Calculated results with some random noise added

Within approximate r2SCAN, the F_O–V_O complex with charge +3 in ZnO (wurtzite) (remark: The guest and the vacancy have formal charges of one sign, so they may repel, and be kept together only by the definition; The lowest form's or the saddle's largest moves, in the smaller cell and then in HSE06, add up to over 0.8 Å, so HSE06's value is less sure) is found to have a long-range migration barrier (within the (0 0 1) plane) of 1.18 eV.
Within approximate HSE06, interstitial hydrogen diffusion in Si2N2O (Cmc21) (orthorhombic, charge +1) is found to have a kinetic barrier to long-range diffusion (along [0 0 1]) of 2.14 eV.
Within approximate r2SCAN, migration of interstitial Fe in TiO2 (I41/amd) (anatase, charge +3, unpaired electrons: 5) is found to have a migration barrier (in all three dimensions) of 0.7 eV.
Within approximate r2SCAN, Hf_int [+4] in θ-Al2O3 (remark: The lowest form distorts the whole of the smaller supercell, so paths through it had only the larger one's lighter search; In r2SCAN a form with the displaced host atom further from the guest, or the host further rearranged, lies up to 0.3 eV below the lowest compact form) is found to have a hopping barrier for long-range diffusion (along [0 1 0]) of 2.11 eV.
Interstitial Br atoms, q = +1 in WS2 (bulk 2H) was studied in approximate r2SCAN, where its diffusion barrier (within the (0 0 1) plane) equals 0.14 eV.
Al on the Ga site paired with a Ga vacancy carrying total charge -3 in GaP (F-43m) (zinc-blende) was studied in approximate HSE06, where its hopping barrier for long-range diffusion (in all three dimensions) equals 2.18 eV.
Migration of interstitial Ru in Cu2O (Pn-3m) (cuprite, charge +1, unpaired electrons: 3) was studied in approximate r2SCAN (remark: The search reached its limit of time before it had tried every likely hop, so a lower path is likelier than usual; The lowest form's or the saddle's largest moves, in the smaller cell and then in HSE06, add up to over 0.8 Å, so HSE06's value is less sure), where its rate-limiting migration barrier (in all three dimensions) equals 0.89 eV.
Vacancy-mediated nickel diffusion in ZnS (F-43m) (zinc-blende, on Zn's site, paired with a vacancy of Zn, charge -2, unpaired electrons: 2) was studied in approximate r2SCAN, where its long-range migration barrier (in all three dimensions) equals 1.29 eV.
Within approximate HSE06, the F interstitial, q = -1 in In2O3 (Ia-3) (bixbyite) is found to have a migration barrier (in all three dimensions) of 1.77 eV.
Migration of interstitial palladium in AlN (P63mc) (wurtzite, charge 0) was studied in approximate r2SCAN, where its migration enthalpy (within the (0 0 1) plane) equals 1.34 eV.
Within approximate r2SCAN, interstitial F atoms in charge state -1 in LiTaO3 (R3c) (rhombohedral) is found to have a long-range migration barrier (in all three dimensions) of 1.01 eV.
Ag_int(+2) in rutile GeO2 (unpaired electrons: 1) was studied in approximate r2SCAN, where its diffusion barrier (along [0 0 1]) equals 0.72 eV.
Within approximate r2SCAN, vacancy-assisted S on O sites (with V_O) in the +2 charge state in SnO2 (P42/mnm) (rutile) is found to have a migration enthalpy (along [0 0 1]) of 2.04 eV.
Within approximate HSE06, mobile interstitial Ru carrying total charge +4 in SrTiO3 (I4/mcm) (tetragonal, unpaired electrons: 2) (remark: The search reached its limit of time before it had tried every likely hop, so a lower path is likelier than usual; The test that the top is a first-order saddle didn't settle) is found to have a rate-limiting migration barrier (in all three dimensions) of 1.3 eV.
Within approximate r2SCAN, vacancy-mediated S diffusion in La2O3 (P-3m1) (hexagonal, on O's site, paired with a vacancy of O, charge 0) (remark: At the highest saddle the closed shell isn't the lowest electronic state; In r2SCAN a state with 2 unpaired electrons is lower at the lowest form or the saddle, and no path was calculated in it) is found to have a hopping barrier for long-range diffusion (within the (0 0 1) plane) of 3.03 eV.
W interstitial in charge state +4 in InGaZnO4 (ordered crystalline) was studied in approximate HSE06 (remark: In r2SCAN a form with the displaced host atom further from the guest, or the host further rearranged, lies up to 0.8 eV below the lowest compact form), where its rate-limiting migration barrier (along [0 1 0]) equals 1.27 eV.